Surrogate-model predictions

## theta-Al2O3 in C2/m, Hf atom occupying an Al site next to a Sb_Al substitution
ML-predicted HSE06 results
binding energy (positive if they attract) (Hf_Al(-1) + Sb_Al(0) → Hf_Al–Sb_Al(-1)): 1.25 eV

## β-Si3N4, nearest-neighbor pair of a K_i interstitial and a Si_N substitution
estimated HSE06 results
equilibrium binding energy at the valence band's top: -0.68 eV